Surrogate-model predictions

{"compound": "lanthanum(001) in contact with TaN-terminated tungsten carbide-type tantalum nitride (10−11)", "method": "estimated r²SCAN+rVV10", "remark": "this method has passed no lab check, and failed one on pairs that react", "separation work [J m-2]": 3}
{"compound": "platinum(111) [Fm-3m]/Rb2PtC2(10-10) [P-3m1] junction", "method": "estimated r²SCAN+rVV10", "remark": "this method failed a lab check: work of separation", "ideal work of separation (W_sep) [J m-2]": 0.8}
{"compound": "P63/mmc Tm(10-10) on P63mc GaN(11-20)", "method": "estimated r²SCAN+rVV10", "remark": "this method failed a lab check: work of separation", "ideal work of separation (W_sep) [J m-2]": 3.2}
{"compound": "vanadium aluminum carbide (0001) [P63/mmc]/Ba3Nb2O8(0001) [R-3m] junction", "method": "estimated r²SCAN+rVV10", "remark": "this method failed a lab check: work of separation", "ideal work of separation (W_sep) [J m-2]": 1.3}
{"compound": "trinickel silicide (100) [Pm-3m]/germanium(111) [Fd-3m] junction", "method": "estimated r²SCAN+rVV10", "remark": "this method failed a lab check: work of separation", "ideal work of separation (W_sep) [J m-2]": 3.2}
{"compound": "potassium telluride (110) [Fm-3m]/lithium antimonide (110) [Fm-3m] junction", "method": "estimated r²SCAN+rVV10", "ideal work of separation (W_sep) [J m-2]": 0.5}
{"compound": "MgAu(100) [Pm-3m]/V3S(110) [I-42m] junction", "method": "estimated r²SCAN+rVV10", "ideal work of separation (W_sep) [J m-2]": 2.4}
{"compound": "zirconium(0001) [P63/mmc]/cesium chloride (110) [Pm-3m] junction", "method": "estimated r²SCAN+rVV10", "remark": "this method failed a lab check: work of separation", "ideal work of separation (W_sep) [J m-2]": 0.6}
{"compound": "magnesium antimonate (101) [P42/mnm]/gallium fluoride (10-14) [R-3c] junction", "method": "estimated r²SCAN+rVV10", "ideal work of separation (W_sep) [J m-2]": 1.1}
{"compound": "Pd3Sn(111) [Pm-3m]/SrMg2Sb2(0001) [P-3m1] junction", "method": "estimated r²SCAN+rVV10", "remark": "this method failed a lab check: work of separation", "ideal work of separation (W_sep) [J m-2]": 1.4}
{"compound": "P4/mbm V3B2(100) on F-43m SiGe(110)", "method": "estimated r²SCAN+rVV10", "remark": "this method failed a lab check: work of separation", "ideal work of separation (W_sep) [J m-2]": 3.8}
{"compound": "PdHg(110) [P4/mmm]/platinum(100) [Fm-3m] junction", "method": "estimated r²SCAN+rVV10", "ideal work of separation (W_sep) [J m-2]": 3}
{"compound": "cobalt(II) fluoride (100) [P42/mnm]/disilicon dinitride oxide (100) [Cmc21] junction", "method": "estimated r²SCAN+rVV10", "ideal work of separation (W_sep) [J m-2]": 2.5}
{"compound": "PrMg(110) [Pm-3m]/yttrium tetraboride (100) [P4/mbm] junction", "method": "estimated r²SCAN+rVV10", "ideal work of separation (W_sep) [J m-2]": 2.3}
{"compound": "Sr2ZnN2(110) [I4/mmm]/magnesium selenide (100) [Fm-3m] junction", "method": "estimated r²SCAN+rVV10", "ideal work of separation (W_sep) [J m-2]": 0.7}
{"compound": "titanium trisulfide (001) [P21/m]/lanthanum yttrium oxide (100) [Pnma] junction", "method": "estimated r²SCAN+rVV10", "ideal work of separation (W_sep) [J m-2]": 0.6}
{"compound": "erbium(0001) [P63/mmc]/barium cerate (001) [Pnma] junction", "method": "estimated r²SCAN+rVV10", "remark": "this method failed a lab check: work of separation", "ideal work of separation (W_sep) [J m-2]": 2.8}
{"compound": "scandium trialuminide (100) [Pm-3m]/zinc indium selenide (001) [I-4] junction", "method": "estimated r²SCAN+rVV10", "remark": "this method failed a lab check: work of separation", "ideal work of separation (W_sep) [J m-2]": 1.5}
{"compound": "zirconium silicon sulfide (001) [P4/nmm]/potassium tetrafluoroaluminate (001) [P4/mbm] junction", "method": "estimated r²SCAN+rVV10", "remark": "this method failed a lab check: work of separation", "ideal work of separation (W_sep) [J m-2]": 0.2}
{"compound": "P4/mmm TiAl(001) on F-43m AlAs(110)", "method": "estimated r²SCAN+rVV10", "remark": "this method failed a lab check: work of separation", "ideal work of separation (W_sep) [J m-2]": 2.8}
{"compound": "yttrium disilicide (103) [I41/amd]/tantalum phosphide (001) [I41md] junction", "method": "estimated r²SCAN+rVV10", "ideal work of separation (W_sep) [J m-2]": 3.8}
{"compound": "PdHg(111) [P4/mmm]/zinc selenide (110) [F-43m] junction", "method": "estimated r²SCAN+rVV10", "remark": "this method failed a lab check: work of separation", "ideal work of separation (W_sep) [J m-2]": 0.9}
{"compound": "Mo3Ge(100) [Pm-3n]/ZrIr3(100) [Pm-3m] junction", "method": "estimated r²SCAN+rVV10", "ideal work of separation (W_sep) [J m-2]": 5.3}
{"compound": "ruthenium(10-11) [P63/mmc]/Zr3O(0001) [R-3c] junction", "method": "estimated r²SCAN+rVV10", "ideal work of separation (W_sep) [J m-2]": 5.7}